compound  symmetry  system  theory  surface formation energy [J/m^2]
intermetallic SrAu2Sn2 (001)  I4/mmm, no. 139  -  ML-r2SCAN  0.76
rhenium technetium carbide (Re3TcC2)  Pmn21, no. 31  (110) surface  ML-PBEsol  3.67
Al3O4(OH)  P-1  (111) surface  ML-r2SCAN  1.43
Yb3In2O5(OH)5 (11-5)  Pm, no. 6  -  ML-r²SCAN+rVV10  1.12